Approximate values: calculated results with some random noise added.

Checked the approximate DFT (r2SCAN) metastable E(0/−) - E_VBM for Si on La's site next to Zr on La's site in hexagonal La2O3 (P-3m1) (remark: the host may rearrange around Si_La–Zr_La(0)) and got 4.29 eV.
As for a PtSe2/MoTe2 heterobilayer, the conduction band offset ΔE_c (positive if lower in MoTe2) with approximate r2SCAN+rVV10 with HSE06 band edges comes out at 0.0 eV.
In the case of a vacancy of O next to interstitial H in Si2N2O (Cmc21) (remark: the atom fills the vacancy), the pairing energy ((V_{O}-H_{i})• from V_{O}× + H_{i}•, positive if bound) from approximate PBE0 is about 0.90 eV.
For C on O's site next to N on O's site in monoclinic HfO2 (P21/c) (remark: a level of C_O–N_O may be missing), the pairing energy ((C_{O}-N_{O})••• from C_{O}•••• + N_{O}′, positive if bound) expected from approximate PBE0 is 2.9 eV.
This section concerns the C_{B}–Mg_{B} complex in cubic boron nitride, whose E(+/0) - E_VBM in approximate hybrid DFT (HSE06) is 0.1 eV.
As for interstitial ruthenium diffusion in lithium tantalate (R3c, rhombohedral, doubly positive), the 3D migration energy barrier E_m with approximate DFT (r2SCAN) comes out at 3.7 eV.
Method: approximate hybrid DFT (HSE06); property: E(2+/0) - E_VBM; structure: the Al_{Si}–Si_{N} complex in β-silicon nitride; value: about 1.6 eV.
